Read every value below as a machine-learned estimate of what the stated method would give, not as a calculation or measurement. Some random noise has been added.

Note that the estimated HSE06 Eb for neutral defects (energy released on pairing) for interstitial iron adjacent to interstitial sulfur (Fe_i–S_i) in rutile tin dioxide (P42/mnm, no. 136) is about 1.96 eV.
Our estimated HSE06 estimate of the binding energy for neutral defects (isolated defects minus complex) for a complex of a missing nitrogen atom and an antimony dopant on a boron site in h-BN (P6_3/mmc) is 5.3 eV.
We consider an interstitial vanadium atom adjacent to an interstitial Co atom in α-SnO, for which the estimated HSE06 binding energy Eb (neutral defects, positive if bound) is about 1.2 eV.
The complex binding energy (neutral pair from neutral constituents, > 0 is attractive) that estimated HSE06 assigns to the Se_O–Cl_O center in beta-Ga2O3 is about -1.0 eV.
In the estimated HSE06 description of a vacancy of Si next to Cd on Zr's site in ZrSiO4 (I41/amd), the binding energy (positive if they attract) (between neutral defects) is 3.73 eV.
Going by estimated HSE06, the binding energy (positive means attraction) for neutral defects for a defect pair of calcium incorporated on the titanium sublattice and interstitial zinc (Ca_Ti–Zn_i) in rutile (titania) should be 4.2 eV.
The estimated HSE06 result for the binding energy of the complex (neutral defects, energy cost of separating the pair) of interstitial Zr neighboring a Cl atom occupying a S lattice site in 2H-MoS$_2$ (P6$_3$/mmc) is 0.63 eV.
The estimated HSE06 prediction for the defect-pair binding energy (all species neutral, positive for attraction) of the centre in ML MoTe2 resulting from the capture of a single W adatom by the V_Mo defect is 4.2 eV.
The estimated HSE06 neutral complex binding energy for the Zn adatom and Be occupying one Te site on neighbouring sites in ML MoTe2 is about 1.7 eV.
Estimated binding energy of the complex (neutral pair from neutral constituents, energy cost of separating the pair) for Bi on S's site next to interstitial Li in zinc-blende ZnS (F-43m) (estimated HSE06): 2.6 eV.
Note on the Zn-vacancy pair (Zn<sub>Si</sub>–V<sub>N</sub>) in disilicon dinitride oxide (Si<sub>2</sub>N<sub>2</sub>O) (Cmc2<sub>1</sub>): binding energy E<sub>b</sub> (> 0 is attractive) for neutral pair from neutral constituents with estimated HSE06 is 3.92 eV.
